Machine-learning estimates, not calculations

| crystal | theory | remark | work of separation [J/m²] |
|---|---|---|---|
| Pbcn V2C(010) on Aea2 Si2CN4(100) | estimated r2SCAN+rVV10 | this method failed a lab check: work of separation | 2.59 |
| cubic C (110) covered by InP (110) | estimated r2SCAN+rVV10 | - | 1.86 |
| SrBi2O4 (100) covered by NaO (10-10) | estimated r2SCAN+rVV10 | - | 0.78 |
| orthorhombic perovskite BaTiO3 (100) covered by Al (111) | estimated r2SCAN+rVV10 | this method failed a lab check: work of separation | 1.37 |
| Ge (100) covered by BaAgP (10-10) | estimated r2SCAN+rVV10 | - | 1.39 |
| film of Pb (111) on Al-ended aluminium diboride-type AlB2 (0001) | estimated r2SCAN+rVV10 | this method has passed no lab check, and failed one on pairs that react | 1.03 |
| CuAl2 (110) covered by TiO (001) | estimated r2SCAN+rVV10 | - | 1.95 |
| Cu2GeS3 (010) covered by Gd2Sn2O7 (110) | estimated r2SCAN+rVV10 | - | 0.87 |
| SrSb2O6 (11-20) covered by CoGe2 (110) | estimated r2SCAN+rVV10 | this method failed a lab check: work of separation | 1.65 |
| Pm-3n Mo3Ga(111) on Pm-3m MgAu(111) | estimated r2SCAN+rVV10 | - | 2.96 |
| Pnma Fe3C(010) on P-31m PbSb2O6(11-20) | estimated r2SCAN+rVV10 | this method failed a lab check: work of separation | 3.12 |
| GaAs (110) covered by ScGe2 (010) | estimated r2SCAN+rVV10 | this method failed a lab check: work of separation | 1.46 |